# Output of a DFT surrogate for possibly hypothetical materials

With ML-DFT (PBEsol), we obtain for the (0001) surface of Mg2SiB6 (P6/mmm) a workfunction of 4.50 eV.
With ML-r2SCAN meta-GGA, we obtain for SrPt₃Sn (I4mm, no. 107) an E_form of -0.72 eV atom⁻¹.
Calculations on In0.375Ga0.625As0.375Sb0.625/AlP0.625Sb0.375 on In0.25Ga0.75As(110) with ML-HSE06 + SOC (remark: this method failed a lab check) yield a conduction band offset ΔE_c (positive if lower in In₀.₃₇₅Ga₀.₆₂₅As₀.₃₇₅Sb₀.₆₂₅) of 0.18 eV.
Calculations on Ni(111) bonded to olivine-type BeAl₂O₄(100) with ML-r2SCAN+rVV10 with HSE06 band edges yield an electron Schottky barrier of 5.25 eV.
Calculations on Ca(100) on top of In₂Ge₂O₇(110) with ML-r2SCAN+rVV10 (remark: this method failed a lab check) yield an ideal work of separation of 3.10 J/m^2.
Calculations on Cu(001) bonded to FeSi-type RhSi(110) with ML-r2SCAN+rVV10 (remark: this method failed a lab check) yield an ideal work of separation of 3.00 J/m^2.
With ML-r2SCAN with hybrid band edges, we obtain for amorphous Y₀.₈Ta₀.₂O₁.₅₃Ge₀.₃₈ deposited on GaSb (remark: a learned potential made the glass; this method failed a lab check) a conduction-band offset ΔE_c (Y₀.₈Ta₀.₂O₁.₅₃Ge₀.₃₈ minus GaSb) of 1.89 eV.
With ML-r2SCAN meta-GGA, we obtain for a single Ge ↔ Zn site swap in CaZnGe (P6₃/mmc, no. 194) (charge: 0) a formation energy of a close antisite pair of 1.07 eV.
Calculations on N on O's site in C16H19NO (P-1) with ML-HSE06 hybrid DFT (remark: further charges may be stable) yield an E(0/-1) - E_VBM of 2.68 eV.
Calculations on a Ca₃Y₃Si₂Pt₄(001) slab (C2, no. 5) with ML-r2SCAN meta-GGA yield a workfunction of 2.78 eV.
With ML-r2SCAN with HSE06's shift, we obtain for glassy antimony-tellurium-selenium-sulfur (33 at.% Sb, 20 at.% Te, 32 at.% Se and 15 at.% S) (remark: a learned potential made the glass; this method failed a lab check) an estimated Tauc-plot optical bandgap of 1.04 eV.
Calculations on glassy zirconium-germanium-antimony-tellurium (20 at.% Zr, 16 at.% Ge, 7 at.% Sb and 57 at.% Te) with ML-r2SCAN meta-GGA (remark: a learned potential made the glass) yield a static relative permittivity of 25.3.
With ML-r2SCAN meta-GGA, we obtain for amorphous Sr60Hf40 oxynitride with 50% N (remark: a learned potential made the glass) a static relative permittivity of 15.8.
With ML-r2SCAN meta-GGA, we obtain for BaTiF6 (R-3) a static ε_r of 10.6.
With ML-r2SCAN+U, we obtain for SrMn₃O₆ (P2₁/c, no. 14) a bulk modulus K of 115 GPa.
Calculations on glassy titanium-gallium-antimony-selenium (13 at.% Ti, 6 at.% Ga, 8 at.% Sb and 73 at.% Se) with an ML model of a learned potential yield a mass density ρ_m of 4.54 g/cm^3.
With ML-r2SCAN meta-GGA, we obtain for a CuInMo₂O₈(100) slab (C2/m, no. 12) an ionization energy of 5.57 eV.
Calculations on Ni(001) bonded to antifluorite-type Li₂O(111) with ML-r2SCAN+rVV10 with HSE06 band edges yield an electron Schottky barrier of 4.33 eV.
Calculations on the In(101)/1L ZrSe₂ contact with ML-r2SCAN+rVV10 yield an energy per unit area to separate the interface into unrelaxed slabs of 0.55 J/m^2.
With ML-r2SCAN meta-GGA, we obtain for a Cd₂Ge₃O₈(100) slab (C2/m, no. 12) a surface energy of 0.79 J/m^2.
Calculations on Na₃Ce₂InS₆ (C2/m, no. 12) with ML-r2SCAN+rVV10 yield a bulk modulus K of 47.1 GPa.
With ML-r2SCAN+rVV10 with HSE06 band edges, we obtain for F-43m BeS(100) on Fd-3m Si(110) a valence band offset ΔE_v (positive if lower in Si) of -1.93 eV.
With ML-r2SCAN+rVV10, we obtain for tetragonal BaTiO₃(110) on top of CuInS₂(101) (remark: this method failed a lab check) an ideal work of separation of 0.94 J/m^2.
Calculations on Cr(110) bonded to zircon-type YVO₄(100) with ML-r2SCAN+rVV10 (remark: this method failed a lab check) yield an ideal work of separation of 1.51 J/m^2.
With ML-r2SCAN with hybrid band edges, we obtain for amorphous Zr0.9Si0.1O2 on SiGe3 (remark: a learned potential made the glass; this method failed a lab check) a conduction-band offset ΔE_c (Zr₀.₉Si₀.₁O₂ minus SiGe₃) of 1.91 eV.
Calculations on C₁₀H₂₀O₃S₂ (P1̄, no. 2) with ML-HSE06 hybrid DFT yield an estimated electronic band gap of 5.78 eV.
Calculations on Sr₂BeSn₂Mo₂N₂O₆ (P1̄, no. 2) with ML-HSE06, on the structure from r2SCAN yield a high-frequency dielectric constant (HSE06) of 5.89.
Calculations on a Ta₄Zn₃Sn(310) slab (Pm3̄m, no. 221) with ML-r2SCAN meta-GGA yield a workfunction of 4.22 eV.
With ML-r2SCAN meta-GGA, we obtain for SrYZn4SiAsPd3 (I4mm) a plasma frequency of 4.36 eV.
With ML-r2SCAN meta-GGA, we obtain for Y₁₀Ni₅Ru₂ (R3̄, no. 148) an E_form of -0.28 eV atom⁻¹.
Calculations on a Na₃NbS₄(010) slab (Pnma, no. 62) (from the bulk band edges) with ML-r2SCAN+rVV10 yield an ionization energy of 5.35 eV.
With ML-r2SCAN with hybrid band edges, we obtain for amorphous Al₀.₆Si₀.₄O₁.₂₄N₀.₃₁ deposited on GaN (remark: a learned potential made the glass; this method failed a lab check) a conduction-band offset ΔE_c (Al₀.₆Si₀.₄O₁.₂₄N₀.₃₁ minus GaN) of 2.95 eV.